Estimated by a model fitted to DFT

wurtzite GaN, nearest-neighbour pair of substitutional P on the N site and Na on the Ga sublattice by estimated HSE06 (remark: shallow levels aren't counted) → CBM-referenced depth of ε(+5/+4) 3.03 eV